Calculated results with some random noise added

| crystal | symmetry | system | method | remark | result |
|---|---|---|---|---|---|
| hexagonal La2O3 | - | V_O defect paired with a single O vacancy at nearest-neighbour distance | approximate HSE06 | - | energy of the 0/-1 transition above the valence band top 5.09 eV |
| h-BN | - | O on N's site next to Si on B's site | approximate HSE06 | - | binding energy (positive if they attract) (Fermi level at the valence band's top) -0.87 eV |
| polar orthorhombic HfO2 | Pca21 | F at a site normally held by O directly beside a single Ti atom replacing Hf | approximate HSE06 | - | ε(+1/0) − E_V 2.68 eV |
| alpha-quartz SiO2 | P3221 | interstitial F atom in the first coordination shell of substitutional Al on the Si site | approximate HSE06 | Al_Si–F_i can rearrange into a lower defect; F_i(+1) can rearrange into a lower defect; F_i can rearrange into a lower defect | Fermi-level-dependent binding energy at the valence band's top 0.81 eV |
| wurtzite AlN | - | Ge_int with charge 0 | approximate HSE06 | - | migration energy (within the (0 0 1) plane) 1.03 eV |
| 4H-SiC | - | extra N atom between lattice sites directly beside an extra O atom between lattice sites | approximate HSE06 | N_i–O_i can rearrange into a lower defect; N_i can rearrange into a lower defect | reaction energy gain for N_i(+1) + O_i(+1) → N_i–O_i(+2) 2.04 eV |
| zinc-blende InP | - | complex of the Sn_In substitutional defect and Se at a site normally held by P at nearest-neighbour separation | approximate HSE06 | - | neutral-state association energy -0.73 eV |
| m-ZrO2 | - | Sc_Zr-Sc_Zr pair | approximate HSE06 | - | defect-pair binding energy for Sc_Zr(-1) + Sc_Zr(-1) → Sc_Zr–Sc_Zr(-2) -0.16 eV |